Surrogate-model predictions

crystal; space group; case; functional; remark; result
zinc-blende CdTe; F-43m; Si on Cd's site next to interstitial Fe; ML-estimated HSE06; -; pairing energy for neutral defects (energy cost of separating the pair) 0.5 eV
h-BN; -; O replacing N complexed with a Na interstitial (O_N–Naᵢ); ML-HSE06; shallow levels aren't counted; (0/-) level relative to the valence band maximum 5.49 eV
4H-SiC; P6₃mc, #186; diffusion of the S_C-V_C complex, q=+1; estimated HSE06; -; migration barrier 4.33 eV
rutile SnO2; P42/mnm; F on O's site next to interstitial Li; estimated HSE06; -; pairing energy for (F_O–Liᵢ)²⁺ formed from F_O⁺ + Liᵢ⁺ (energy cost of separating the pair) -0.34 eV
monoclinic ZrO₂; -; C replacing Zr complexed with Ti replacing Zr (C_Zr–Ti_Zr); estimated HSE06; -; pairing energy for (C_Zr–Ti_Zr)³⁻ formed from C_Zr²⁻ + Ti_Zr⁻ (energy cost of separating the pair) 0.15 eV
InGaZnO4; P2/m; Al on Ga's site next to Si on Zn's site, an ordered alloy; ML-predicted HSE06; -; pairing energy for (Al_Ga–Si_Zn)²⁺ formed from Al_Ga⁰ + Si_Zn²⁺ (energy cost of separating the pair) 0.01 eV
2H-WSe2; P63/mmc; Al on W's site next to C on Se's site; ML-estimated HSE06; -; pairing energy for neutral defects (energy cost of separating the pair) 0.5 eV
2H-WS₂; -; Al replacing W complexed with Br replacing S (Al_W–Br_S); ML-estimated HSE06; -; pairing energy for neutral defects (energy cost of separating the pair) 2.26 eV